These calculated values have been blurred a little, so none is exact.

In the approximate r2SCAN+rVV10 with HSE06 band edges description of the 2D heterostructure InSe/BiITe (remark: this method failed a lab check: barrier for holes), the valence band step from InSe to BiITe is about 0.56 eV.
According to approximate r2SCAN+rVV10 with HSE06 band edges, the valence band step from WTe2 to HfSeS for the 2D heterostructure WTe2/HfSeS (remark: unreliable, as it has next to no gap; this method failed a lab check: barrier for holes) equals about -1.47 eV.
For Cr migration by the interstitial mechanism in SnO (P4/nmm, tetragonal, charge 0, unpaired electrons: 2) (remark: At the lowest form or the saddle a carrier is only weakly bound, and spreads over much of the supercell; If the spin changes on the way, to 4 unpaired electrons, the barrier in r2SCAN in the smaller cell could be as low as 1.52 eV), we find the approximate r2SCAN meta-GGA (0 0 1) in-plane migration barrier to be about 2.1 eV.
According to approximate HSE06 hybrid DFT, the pairing energy (Fermi level in the middle of the gap, positive = bound) for N substituting for Se next to Ta substituting for W in 2H-WSe2 (P63/mmc) equals -0.12 eV.
System: interstitial Mg (Mg_i) diffusion in GaSb (q = +2); functional: approximate r2SCAN meta-GGA; 3D migration energy barrier E_m: about 1.1 eV.
The table lists the approximate HSE06 hybrid DFT pairing energy (neutral pair from neutral constituents, positive = bound) for substitutional As next to substitutional Sn in Ge as about 0.85 eV.
For B substituting for Si in hafnon (HfSiO4), we find the approximate HSE06 hybrid DFT (+/0) level's depth below the conduction band minimum to be 7.2 eV.
At the approximate r2SCAN meta-GGA level, the highest transition state energy for dopant hopping for migration of the Cr_Ta–Vac_Ta pair in bcc Ta (Im-3m) is about 1.35 eV.
Entry for the Cu Σ3(110) twist GB co-doped with O and S on the large- and small-volume substitutional sites, respectively: approximate r2SCAN (VASP, on a learned potential's structure, cutoff ev: 450, mesh ang: 32) mean segregation energy ΔE_seg per point defect = -0.64 eV.
In the approximate r2SCAN meta-GGA description of Te solute in W at 650 K, the Gibbs free energy of grain boundary segregation is -2.33 eV.
In the approximate HSE06 hybrid DFT description of a substitutional Ga impurity (Ge or Si site) at the Ge-on-Si(110) interface (1.59·10¹⁴ at./cm²), the segregation energy relative to bulk germanium is 0.12 eV.
